Estimated by a model fitted to DFT

[ML-predicted HSE06] ZB gallium arsenide, defect pair of a silicon substitutional on gallium and a hafnium substitutional on gallium (remark: shallow levels aren't counted): transition level above valence band (+1/0) = 1.33 eV
[surrogate HSE06] rutile germania [P4_2/mnm, tetragonal], defect pair of a nickel interstitial defect and a magnesium substitutional on germanium: binding energy (positive if they attract) (between neutral defects) = 5.49 eV
[surrogate HSE06] HfZrO4 [Pc], vacancy of Hf next to a vacancy of Zr, an ordered alloy: binding energy (positive if they attract) (v_Hf(-2) + v_Zr(-2) → v_Hf–v_Zr(-4)) = 0.99 eV
[ML-HSE06] β-silicon nitride, defect pair of a zirconium substitutional on silicon and a rhenium substitutional on silicon (remark: shallow levels aren't counted): transition level above valence band (-2/-3) = 5.46 eV
[surrogate HSE06] 4H-silicon carbide, defect pair of a nickel interstitial defect and a magnesium substitutional on silicon: binding energy (positive if they attract) (Mg_Si(0) + Ni_i(+1) → Mg_Si–Ni_i(+1)) = 1.54 eV
[surrogate r2SCAN] hafnium silicate (HfSiO4) [I4_1/amd, tetragonal], antimony hopping between interstitial positions, zircon-type, charge state +1: migration barrier = 0.58 eV
[ML-HSE06] monoclinic zirconium dioxide [P2_1/c, monoclinic], defect pair of a tungsten substitutional on zirconium and a carbon substitutional on oxygen: binding energy (positive if they attract) (C_O(-2) + W_Zr(+2) → C_O–W_Zr(0)) = 2.79 eV
[ML-predicted HSE06] Cu2O [Pn-3m], Mo on Cu's site next to interstitial Fe: binding energy (positive if they attract) (Mo_Cu(0) + Fe_i(+1) → Mo_Cu–Fe_i(+1)) = 0.47 eV
[ML-HSE06] CuAu-I ordered InGaAs2 [P-4m2], La on Ga's site next to Sr on In's site, an ordered alloy: binding energy (positive if they attract) (La_Ga(0) + Sr_In(-1) → La_Ga–Sr_In(-1)) = -0.12 eV
[estimated HSE06] beta-gallium(III) oxide, defect pair of a beryllium interstitial defect and a gallium-site vacancy: binding energy (positive if they attract) (v_Ga(0) + Be_i(+2) → v_Ga–Be_i(+2)) = 2.05 eV
[surrogate HSE06] diamond-cubic Ge [Fd-3m], interstitial C next to interstitial Ni: binding energy (positive if they attract) (between neutral defects) = 0.76 eV
[ML-HSE06] h-BN [P63/mmc], Cu on B's site next to Na on B's site (remark: shallow levels aren't counted): transition level below conduction band (-1/-2) = 2.71 eV